Estimated by a model fitted to DFT

With ML-estimated r²SCAN+rVV10, we obtain for LaGa2(10-12) (P6/mmm) deposited on TaRu(101) (P4/mmm) a work of interfacial separation of 2.87 J m-2.

Calculations on Cr(110) on Nb-ended NbB2(0001) (aluminium diboride structure) with ML-estimated r²SCAN+rVV10 (remark: this method has passed no lab check, and failed one on pairs that react) yield a work of separation (WoS) of 4.81 J m-2.